Ba5O(PO4)3 (space group P63/m) by ML-r²SCAN -> hole eff. mass 11.9 m_0
GaGeSiP (space group Pmn21) by ML-r²SCAN+rVV10 -> hole eff. mass 0.33 m_0
CsFrF2 (space group C2/m) by ML-r²SCAN -> hole eff. mass 2.78 m_0
LiCaMn2(HPO4)2(PO4) (space group C2/c) by ML-r²SCAN+U -> hole eff. mass 15.0 m_0
Rb4TiPdCl4O8 (space group I4/mmm) by ML-r²SCAN -> hole eff. mass 2.82 m_0
Mg2Al2O5 (space group Amm2) by ML-r²SCAN -> hole eff. mass 2.17 m_0
CaYbInSe4 (space group Pnma) by ML-r²SCAN+rVV10 -> hole eff. mass 1.37 m_0
Bi2ScTe4Cl (space group C2/m) by ML-r²SCAN+rVV10 -> hole eff. mass 0.45 m_0
Ca6MgNiSb4O18 (space group P2/c) by ML-r²SCAN -> hole eff. mass 4.5 m_0
SbO(VO4) (space group P212121) by ML-r²SCAN, without spin-orbit coupling, averaged at 300 K, over all directions -> direction-averaged hole mass 5.2 m_0
Ba2Na3Y2Si2BiAs4 (space group I-4) by ML-r²SCAN+rVV10 -> hole eff. mass 0.87 m_0
Er3TlS6 (space group Pnnm) by ML-r²SCAN -> hole eff. mass 1.09 m_0
RuSb4I2 (space group I4/m) by ML-r²SCAN+rVV10 -> hole eff. mass 1.10 m_0
Cs2CaCl3F (space group Immm) by ML-r²SCAN+rVV10 -> hole eff. mass 4.4 m_0
Co8AlTi3TcSi16O51 (space group P1) by ML-r²SCAN+U -> hole eff. mass 24.1 m_0
CuSnTaO6 (space group P42nm) by ML-r²SCAN -> hole eff. mass 2.02 m_0
SnTc2Br6 (space group P3) by ML-r²SCAN+rVV10 -> hole eff. mass 5.4 m_0
K6Cr4Ag2PdF22 (space group P-1) by ML-r²SCAN -> hole eff. mass 18.5 m_0
C16H8F4N2 (space group C2/c) by ML-r²SCAN+rVV10 -> hole eff. mass 5.9 m_0
Tl2HgI2F2 (space group C2/m) by ML-r²SCAN+rVV10 -> hole eff. mass 1.05 m_0
SrHo2O4 (space group Pnma) by ML-r²SCAN -> hole eff. mass 2.97 m_0
Sr4PrO(BO3)3 (space group Cm) by ML-r²SCAN -> hole eff. mass 3.6 m_0
C9H16O (space group P31) by ML-r²SCAN -> hole eff. mass 14.4 m_0
CdBeTe2 (space group Cc), carriers: holes by ML-HSE06 with spin-orbit coupling where it matters, averaged at 300 K, over all directions -> ⟨mh*⟩ (HSE06) 0.44 m_0